Approximate values: calculated results with some random noise added.

We report the approximate r2SCAN+rVV10 with HSE06 band edges electron barrier from the lower sheet into the upper for 1L-InSe/1L-MoSeTe as about -0.71 eV.
Estimated shift of the electron barrier for a-Ti0.50Si0.50/Si contact sample 4 with interstitial Sn in the film (site 2, neighbors: 1 Ti, 6 Si) (approximate HSE06 + SOC): 0.14 eV.
For Na migration by the vacancy mechanism in BeO (P63mc, wurtzite, on Be's site, paired with a vacancy of Be, charge -3) (remark: The guest and the vacancy have formal charges of one sign, so they may repel, and be kept together only by the definition), the approximate r²SCAN upper bound on the migration barrier (in all three dimensions) is about 1.7 eV.
Result for a beryllium-for-gallium substitution neighboring an antimony monovacancy (Be_Ga–V_Sb) in zincblende GaSb (F-43m, #216) (remark: the host may rearrange around Be_Ga–v_Sb(-2)), approximate HSE06 level, transition level above valence band (0/-2): about 0.3 eV.
Result for Sn_Si at the a-Ti0.50Si0.50/Si contact (plane 3, site 1, 4 Si neighbours, sample 7), approximate r2SCAN (VASP, unrelaxed, k points: 4, spin orbit: False) level, shift of the electron barrier: about 0.0 eV.
Within approximate r2SCAN+rVV10 with HSE06 band edges, the electron barrier from the lower sheet into the upper for 1L-GaTe/1L-HfS3 comes to 1.4 eV.
We consider an yttrium-for-titanium substitution neighboring hydrogen at an interstitial site (Y_Ti–H_i) in anatase TiO2 (I4_1/amd, #141), for which the approximate HSE06 binding energy (positive if they attract) (Y_Ti(0) + H_i(+1) → Y_Ti–H_i(+1)) is about -0.1 eV.
The table lists the approximate HSE06 + SOC electron barrier from the first layer into the second for the CdxMg1−xSe (x = 0.375)/GaAs0.125P0.0625Sb0.8125 interface on Cd0.375Mg0.625Se(110) (remark: this method failed a lab check: barrier for electrons) as about -0.1 eV.
The approximate LDA (Quantum ESPRESSO, on a learned potential's structure) number for the segregation energy per defect of a (10-12) Ru GB with C solute in interstitial void 1 is -0.46 eV.
For Li_i diffusion in SiC (F-43m, #216, 3C, 1+ charge state), the migration barrier (in all three dimensions) at the approximate HSE06 level of theory is about 2.22 eV.
What does approximate HSE06 give for the binding energy (positive if they attract) (between neutral defects) of an oxygen–silicon divacancy (V_O–V_Si) in Si2N2O (Cmc2_1, #36) (remark: v_Si can rearrange into a lower defect)? 3.24 eV.
For the segregation energy (from the interior of Al0.5Ga0.5As) for Mg incorporated on Al or Ga sites at the Al0.5Ga0.5As/GaAs(001) heterojunction interface (1.56×10¹⁴ per cm²), the approximate r²SCAN value is about 0.1 eV.
The approximate PBE0 prediction for the transition level above valence band (+1/0) of a hafnium-for-gallium substitution neighboring a lithium-for-gallium substitution (Hf_Ga–Li_Ga) in β-Ga2O3 (C2/m, #12) is about 1.06 eV.
We consider B for Si in plane 1 (site 1, with 4 Si as neighbours) at a contact of amorphous Ni0.50Si0.50 on Si, sample 3, for which the approximate HSE06 (Ansatz, unrelaxed, k points: 2) segregation energy from the bulk is about -0.05 eV.
Turning to a magnesium-for-zirconium substitution neighboring an oxygen monovacancy (Mg_Zr–V_O) in monoclinic ZrO2 (P2_1/c, #14) (remark: the host may rearrange around Mg_Zr–v_O(+2)), the approximate HSE06 metastable transition level below conduction band (+2/+1) amounts to about 3.59 eV.
In the case of a boron substitutional neighboring a boron substitutional (B_C–B_C) in cubic diamond (C), the lowest energy found relative to the nearest pair (charge -2, 3.56 Å apart) from approximate r²SCAN is about -1.70 eV.
For a calcium-for-zirconium substitution neighboring a silicon-for-zirconium substitution (Ca_Zr–Si_Zr) in monoclinic ZrO2 (remark: the host may rearrange around Ca_Zr–Si_Zr(0)), the transition level above valence band (0/-2) at the approximate r²SCAN level of theory is 0.4 eV.
